Neural-network predictions for known or invented materials

We ran ML-r²SCAN on the barium plutonium rhodium oxide Ba₃Pu₃RhO₁₅ (Cc, no. 9) and found that its formation energy is -2.6 eV per atom.